Surrogate-model predictions for possibly hypothetical materials (not simulated directly)

Within ML-r2SCAN, quasi-harmonic to first order, SrY3Si2Pd12 [R-3m] is found to have a mean linear thermal expansion at 300 K by r2SCAN of 12.5 10⁻⁶/K.

Within ML-r2SCAN, quasi-harmonic to first order, Ba6CuNiSn6 [C2/m] is found to have a mean linear thermal expansion at 300 K by r2SCAN of 16.5 10⁻⁶/K.

Au(AsO2)(AsO3)4 [P2_1/c, #14] was studied in ML-r2SCANh, where its static dielectric constant equals 9.0.

bilayer TaCoTe3 was studied in ML-r2SCAN+rVV10 (remark: this method failed a lab check), where its work of separation equals 0.339 J/m².

The (001) surface of CuNiPd3Se4 [Pm] was studied in ML-r2SCAN, where its work function equals 5.23 eV.

the (10-11) Mg2Ni3Ge surface [R-3m, #166] was studied in ML-r2SCAN, where its surface energy equals 1.70 J/m2.

Within ML-r2SCAN, amorphous Si30.2La7.1O45.7N16.9 (remark: a learned potential made the glass) is found to have a formation energy of -2.50 eV/atom.

Within ML-r2SCAN+rVV10, cubic NdZn(100) on top of rhombohedral Al2O3(0001), lattice match 2 (remark: this method failed a lab check) is found to have a work of separation of 2.02 J/m².

a stack of two ZrBr3 monolayers was studied in ML-r2SCAN+rVV10 (remark: this method failed a lab check), where its work of separation equals 0.207 J/m².

Within ML-r2SCAN, Mn2Nb3C [P-1] is found to have a predicted band gap of 0.00 eV.

Within ML-r2SCAN+rVV10, single-layer PbI2 contacted by Pb(100) is found to have a unrelaxed work of separation of 0.22 J/m².

Within ML-r2SCAN+rVV10, amorphous silicon tungsten magnesium oxide (Si0.52W0.32Mg0.16O2.16) (remark: a learned potential made the glass) is found to have a density of 3.78 g/cm³.

Within ML-r2SCAN with hybrid band edges, the Si/a-Ti0.5Al0.5O1.27N0.32 interface (remark: a learned potential made the glass; this method failed a lab check) is found to have an electron barrier of 0.23 eV.

Within ML-r2SCAN+rVV10, CrNOF4 [Pc, #7] is found to have a shear modulus of 16.5 GPa.

Within ML-r2SCAN, TiAl4GaIr6 [Pmna] is found to have a formation energy of -0.90 eV/atom.

SrZn2F6 [P-31m, #162] was studied in ML-r2SCAN, where its electron effective mass equals 0.54 m_e.

Hf5AlPb2 [Pmm2, #25] was studied in ML-r2SCAN, where its shear modulus equals 56 GPa.

cubic NdSb(100) on top of SnSe(010) (Cmcm) was studied in ML-r2SCAN+rVV10 (remark: this method failed a lab check), where its work of separation equals 0.57 J/m².

Within ML-r2SCAN+rVV10, AgCSO3F3 [R-3] is found to have a hole mass of 4.3 m_e.

Within ML-r2SCAN+rVV10, Ca2CdP [Imm2, #44] is found to have a formation energy of -0.85 eV/atom.

Within ML-r2SCAN, Al2Si2O7 [C2/c, #15] is found to have an electronic permittivity by r2SCAN of 2.73.

amorphous S-Sb-Se-Ge (34 at.% Sb, 22 at.% Se and 8 at.% Ge, balance S) was studied in ML-r2SCAN (remark: a learned potential made the glass), where its static dielectric constant equals 18.3.

Within ML-r2SCAN, Sc6NiHf2 [P-62m] is found to have a plasma frequency of 2.26 eV.

Within ML-r2SCAN, the (01-12) Ti6GeBi2O17 surface [R-3, #148] (from the bulk band edges) is found to have an ionization potential of 6.58 eV.

Sr5ZnGa4 [P4/mmm, #123] was studied in ML-r2SCAN, where its predicted band gap equals 0.00 eV.

cubic TiC(100) on top of cubic Cu(110), lattice match 2 was studied in ML-r2SCAN+rVV10 (remark: this method failed a lab check), where its work of separation equals 2.46 J/m².

Sr in Ir at 850 K was studied in ML-r2SCAN, where its free energy of segregation to grain boundaries equals -2.26 eV.

Within ML-r2SCAN, the (102) MgTi5N6 surface [C2/m, #12] is found to have a work function of 2.67 eV.

Ba3CaSnO6 [R-3c] (at 300 K) was studied in ML-r2SCAN, where its isotopically pure lattice thermal conductivity equals 4.7 W/(m K).

Within ML-r2SCAN, Mg3Ga2Se6 [C2] is found to have a static dielectric constant of 8.1.

Within ML-r2SCAN+rVV10 with HSE06 band edges, orthorhombic PbZrO3(100) deposited on cubic KNiF3(110) is found to have a valence offset (film less substrate) of 2.80 eV.

the (111) PdPt6Sn surface [P4/mmm, #123] was studied in ML-PBEsol, where its surface energy equals 1.79 J/m2.